Surrogate-model predictions

Compound & Theory & Interfacial work of separation [J m-2] \\
\hline
monoclinic MnPS3(001)/rhombohedral CdCl2(0001) junction & ML-estimated r2SCAN+rVV10 & 0.19 \\